* a-ZnO–B₂O₃–ZrO₂ (81.5 mol% ZnO, 8.7 mol% B₂O₃, 9.8 mol% ZrO₂): ML-r²SCAN+rVV10 (remark: a learned potential made the glass) formation energy -2.0 eV/atom
* monolayer SnSe on Ag(100): ML-r²SCAN+rVV10 unrelaxed work of separation 0.9 J/m²
* Li₄Ca₆Mg₂I₃BrCl₁₆ (101̄) (P1̄): ML-r²SCAN+D4 ionization potential 6.7 eV
* Al7Cu22Bi3As14 (Pc): ML-r²SCAN+rVV10 predicted band gap 0.0 eV
* amorphous SiO2/HfO2 with an oxide layer of 75% Ge and 25% Y: ML-r2SCAN (remark: a learned potential made the glass; this method failed a lab check; the HfO2 is largely crystalline) threshold shift -0.12 V
* Al₀.₆₂₅Ga₀.₃₇₅As₀.₅Sb₀.₅/AlGaSb (37.5% Al) (substrate: GaSb(001)): ML-HSE06+SOC (remark: this method failed a lab check) hole barrier from the first layer into the second -0.3 eV
* Au₅Sb₂ (R3̄m), single Sb ↔ Au site swap, charge: 0: ML-r2SCAN energy to exchange two nearby atoms 0.6 eV
* TlScC₄S₄ (I4₁/a): ML-r2SCAN hole mass 2.7 m_e
* RuAl₅Zn₄ (P4/mmm): ML-r2SCAN predicted band gap 0.0 eV
* HfGa₃Co₂ (Cmme): ML-r2SCAN bulk modulus 147 GPa
* PtSn₃S₈ (P3̄m1), at 300 K: ML-r2SCAN isotopically pure lattice thermal conductivity 16 W/(m K)
* SrCaP₂N₂ (011̄2) (R3), from the bulk band edges: ML-r²SCAN+rVV10 ionization potential 3.3 eV
* CuPd (110) on a KBr (110) (rock salt structure) substrate: ML-r²SCAN+rVV10 with HSE06 band edges electron barrier 2.4 eV
* Ir₃Mg (102) (P4/mmm): ML-RPBE adsorption energy of CO by RPBE -2.1 eV
* amorphous Si87Mg13 oxynitride with 38% N: ML-r²SCAN+rVV10 (remark: a learned potential made the glass) Young's modulus 135 GPa
* GaTeSe2 (P42/n): ML-r²SCAN+rVV10 energy of formation -0.3 eV per atom